These calculated values have been blurred a little, so none is exact.

We report the approximate HSE06 pair binding energy for neutral pair from neutral constituents (energy cost of separating the pair) for F on O's site next to interstitial H in MgO (Fm-3m) as about 4.6 eV.
With the approximate r²SCAN functional, the Gibbs energy of GB segregation for Ag with B in solid solution (900 K) works out to -0.28 eV.
For the O$_\text{i}$–Cl$_\text{O}$ complex in monoclinic zirconia, the pair binding energy for (Cl$_\text{O}$-O$_\text{i}$) (q = +1) from Cl$_\text{O}$ (q = +1) + O$_\text{i}$ (q = 0) (energy cost of separating the pair) expected from approximate HSE06 is 0.3 eV.
The approximate r2SCAN+rVV10 functional places the ideal work of separation for a V(110)/Al-terminated Ti$_2$AlC(0001) stack at 4.47 J m⁻².
In approximate HSE06 + spin-orbit coupling, the CBO (AlSb − In$_{0.3125}$Al$_{0.625}$Ga$_{0.0625}$Sb) associated with the junction between In$_{0.3125}$Al$_{0.625}$Ga$_{0.0625}$Sb and AlSb, strained to GaSb (001) is 0.05 eV.
For the 2D heterostructure PtSeTe/WSe$_2$ (remark: this method failed a lab check: barrier for holes), approximate r2SCAN+rVV10 with HSE06 band edges gives the VBO (WSe$_2$ − PtSeTe) as -0.64 eV.
If you need the pair binding energy for neutral pair from neutral constituents (energy cost of separating the pair) for a vacancy of O next to a vacancy of O in HfSiO4 (I41/amd), approximate HSE06 gives about -0.28 eV.
The approximate dielectric-dependent hybrid + spin-orbit coupling CBO (AgNbO$_3$ − BiAl$_{0.25}$Sc$_{0.75}$O$_3$) for BiAl₀.₂₅Sc₀.₇₅O₃/AgNbO₃ on SrTiO₃(001) (remark: this method failed a lab check: barrier for electrons) is about -1.34 eV.
When the 2D heterostructure TiNBr/GaTe (remark: unreliable, as it has next to no gap) is treated with approximate r2SCAN+rVV10 with HSE06 band edges, the CBO (TiNBr − GaTe) is -1.23 eV.
The interface segregation energy with respect to a bulk-like site in GaN obtained with approximate r²SCAN for interstitial H at the Al$_{0.25}$Ga$_{0.75}$N/GaN(0001) interface (2.85×10¹⁴/cm²) is 0.00 eV.
For Mg on GaN(10-10) (remark: this method failed its lab check), the approximate r2SCAN with HSE06 band edges n-SBH is about 1.6 eV.
